{"compound": "ZnAlSbTe", "space_group": "R3m", "system": "interstitial H", "method": "an ML model of the study of a defect (r2SCAN, against HSE06's band edges)", "remark": "further charges may be stable", "defect's formation energy in mid-gap, under the growth that favours it [eV]": 1.7}
{"compound": "FeNbAs", "space_group": "F4̄3m", "system": "substitutional Pd on the Fe site (Pd_Fe), in the growth environment that most promotes this defect", "method": "ML-r2SCAN+rVV10 with HSE06 band edges", "remark": "further charges may be stable", "formation energy with Fermi level in mid gap [eV]": 1.1}
{"compound": "Zn₈TeO₇", "space_group": "F4̄3m", "system": "substitutional Li on the Zn site (Li_Zn), in the growth environment that most promotes this defect", "method": "ML-r2SCAN with HSE06 band edges", "remark": "further charges may be stable", "formation energy with Fermi level in mid gap [eV]": 0.7}
{"compound": "SnLi₂Te₂Se", "space_group": "Cmc2₁", "system": "vacant Li site (Va_Li), in the growth environment that most promotes this defect", "method": "ML-r2SCAN+rVV10 with HSE06 band edges", "remark": "further charges may be stable", "formation energy with Fermi level in mid gap [eV]": 0.7}